## La2MgH8 in No. 71
ML-DFT (r2SCAN) results
electron band mass: 0.87 m₀

## C15H14F2N2O2 in No. 2
ML-r2SCAN+rVV10 results
electron band mass: 7.6 m₀

## Sn12H6SClO4F3 in No. 15
ML-r2SCAN+rVV10 results
electron band mass: 0.80 m₀

## La6Y3Si2Ag3Se18 in P-1
ML-r2SCAN+rVV10 results
electron band mass: 1.24 m₀

## Cu2ZnTiS4 in No. 82
ML-DFT (r2SCAN) results
electron band mass: 1.25 m₀

## Ac2TiO5 in P1
ML-HSE06 with spin-orbit coupling where it matters, over all directions results
electron band mass: 2.49 m₀

## Sr2F5 in No. 166
ML-r2SCAN+rVV10 results
electron band mass: 10.1 m₀

## Li2PbZrF8 in No. 25
ML-DFT (r2SCAN) results
electron band mass: 4.1 m₀

## Na3PaPu2N6 in C2/m
ML-HSE06 with spin-orbit coupling where it matters, over all directions results
electron band mass: 4.2 m₀

## CsThMgRe2N7 in P21/m
ML-DFT (r2SCAN) results
electron band mass: 1.55 m₀

## InZrTaN4 in No. 76
ML-DFT (r2SCAN) results
electron band mass: 0.43 m₀

## Hf2Pt2GaBi in No. 15
ML-DFT (r2SCAN) results
electron band mass: 0.55 m₀

## ordered K0.5Rb0.5BiI4O12 in No. 12
ML-DFT (r2SCAN) results
electron band mass: 1.85 m₀

## P2H4C in No. 54
ML-r2SCAN+rVV10 results
electron band mass: 1.01 m₀

## AcScUO6 in No. 147
ML-DFT (r2SCAN) results
electron band mass: 22.6 m₀

## SrTcO4Cl in C2/m
ML-r2SCAN+rVV10 results
electron band mass: 4.3 m₀